Values estimated by a neural network for real and hypothetical materials (not first-principles results).

## amorphous Sb40Ag8Se48Te4
ML-r2SCAN+rVV10 results
remark: a learned potential made the glass
average CN: 2.9